At the ML-r²SCAN+rVV10 level, Ge1 H4 Mo1 N2 O4 [P2/c, #13] shows a distance to the next conduction band of 0.02 eV.